amorphous Zn61Sn28Zr11 oxide
functional: ML-r²SCAN+rVV10
remark: a learned potential made the glass
density: 6.0 g/cm³